Crystal & Space group & System & Theory & Remark & Result \\
\hline
Al1 S6 Y3 & Cmc2$_1$, no. 36 & - & ML-r2SCAN and r2SCAN+rVV10 & - & ε(0) 12.2 \\
Cu2 Mg1 Se4 Ti1 (1 0 3) & I-42m, no. 121 & - & ML-DFT (r2SCAN) & - & γ$_{surf}$ 0.47 J/m² \\
HfRh$_3$–AlGaSb$_2$(110) interface & - & - & ML-r2SCAN with HSE06 band edges & this method failed a lab check & electron barrier height 0.52 eV \\
amorphous barium-arsenic-antimony-selenium (18 at.% Ba, 13 at.% As, 4 at.% Sb and 65 at.% Se) & - & - & ML-r2SCAN+rVV10 & a learned potential made the glass & ΔE$_{form}$ -0.60 eV atom⁻¹ \\
KHF2 & I4/mcm & - & ML-DFT (r2SCAN) & - & m$_e$* 0.55 m0 \\
CuInTe$_2$(110) on top of hexagonal Si$_3$N$_4$(11-20) & - & - & ML-r2SCAN+rVV10 with HSE06 band edges & - & ΔE$_v$ (CuInTe$_2$ relative to Si$_3$N$_4$) 1.83 eV \\
Ga1 Sc6 Zn5 & Cmmm, no. 65 & - & ML-DFT-PBEsol & - & ρ(300 K) 34.5 micro-ohm cm \\
ScPt$_3$(111)/BPO$_4$(100) stack & - & - & ML-r2SCAN+rVV10 with HSE06 band edges & this method failed a lab check & electron barrier height 3.01 eV \\
In0.5Al0.5P/Hg0.0625Cd0.9375S0.75Se0.25 on InP(001) & - & - & ML-HSE06 with spin–orbit coupling & this method failed a lab check & ΔE$_c$ (Hg$_{0.0625}$Cd$_{0.9375}$S$_{0.75}$Se$_{0.25}$ relative to In$_{0.5}$Al$_{0.5}$P) -0.73 eV \\
Ba1 Ni1 O8 S2 & R-3, no. 148 & barium vacancy diffusion, ion charge: 2, path: the easiest & ML-HSE06 on a learned potential's paths & - & migration energy ΔE$_m$ 2.75 eV \\
Ba1 N8 Si6 (0 1 0) & Imm2, no. 44 & from the bulk band edges & ML-DFT (r2SCAN) & - & valence band maximum below the vacuum level 5.90 eV \\
Ge1 K1 S4 Y1 & Imma, no. 74 & - & ML-DFT (r2SCAN) & - & B$_0$ 37.6 GPa \\
Cl6 Gd1 Na2 Tl1 & P2$_1$, no. 4 & - & ML-DFT (r2SCAN) & - & ε$_∞$ 2.95 \\
Ir1 Pt1 Rh1 (0 0 1) & P4/nmm, no. 129 & - & an ML model of the study of adsorption in HSE06+D4 (starting from r2SCAN's structures) & - & adsorption energy ΔE_H calculated with HSE06+D4 -0.65 eV \\
Pd3 Sc1 (0001) & P-6m2, no. 187 & - & ML-RPBE & - & adsorption energy of atomic hydrogen at the GGA-RPBE level -0.47 eV \\
Sb2 Se1 Ti5 (0 0 1) & I4/mcm, no. 140 & - & an ML model of the study of adsorption in HSE06+D4 (starting from r2SCAN's structures) & - & adsorption energy ΔE_F calculated with HSE06+D4 -2.91 eV \\
Al3 Sb1 Te3 (1 1 0) & C222$_1$, no. 20 & - & ML-r2SCAN+rVV10 & - & valence band maximum below the vacuum level 5.42 eV \\
Ba3P2VO9 & P-3m1 & - & ML-r2SCAN+U & - & effective mass of a hole (m*$_h$) 6.5 m0 \\
Sc(0001)/1L WS$_2$ contact & - & - & ML-r2SCAN+rVV10 with HSE06 band edges & this method failed a lab check & electron barrier height 0.62 eV \\
Sc2Mg2Co & I4/mmm & (001) surface & ML-DFT (r2SCAN) & - & vacuum work function 3.23 eV \\
ZnSc2S4 & Fd-3m & - & ML-DFT (r2SCAN) & - & directionally averaged lattice thermal conductivity κ$_l$ at 300 K for a monoisotopic composition (Peierls–Boltzmann equation, r2SCAN) 9.0 W/(m·K) \\
TiC–AlGaN$_2$(0001) interface & - & - & ML-r2SCAN with HSE06 band edges & this method failed a lab check & electron barrier height 2.09 eV \\
As1 Rh1 Se1 & P2$_1$3, no. 198 & at T = 300 K & ML-r2SCAN+rVV10 & - & lattice contribution to thermal conductivity in the isotopically pure limit 26.6 W/(m·K) \\
Ba2 Ge2 Ni1 & P-1, no. 2 & - & ML-hybrid DFT (HSE06) & - & estimated band gap 0.00 eV \\
Ga3 La3 Pt1 & Imm2, no. 44 & - & ML-DFT (r2SCAN) & - & estimated band gap 0.00 eV \\
Ga5 Ru1 & I4/mcm, no. 140 & - & ML-DFT (r2SCAN) & without LO-TO splitting & maximum zone-center phonon frequency (no LO-TO splitting) 298 cm⁻¹ \\
Ca1 S4 Ti2 & C2/m, no. 12 & - & ML-DFT (r2SCAN) & - & estimated band gap 0.04 eV \\
Os(0001) on a BaO(110) substrate & - & - & ML-r2SCAN+rVV10 with HSE06 band edges & - & electron barrier height 0.90 eV \\
Al$_2$O$_3$–Sr$_3$Ir interface, with 2 interfacial O atoms per nm² & - & - & ML-DFT (r2SCAN) & a learned potential made the glass; this method failed a lab check & effective work function 3.14 eV \\
P dissolved in Ru at 900 K & - & - & ML-DFT (r2SCAN) & - & free energy change per solute atom on segregation from the bulk to grain boundaries -1.38 eV \\
Ca15 O19 Os1 Ru2 & R-3c, no. 167 & - & ML-hybrid DFT (HSE06) & - & ε$_∞$ 4.04 \\
C$_8$H$_8$Pd$_4$F$_2$ & P-1, no. 2 & - & ML-r2SCAN+rVV10 & - & effective mass of a hole (m*$_h$) 3.3 m0 \\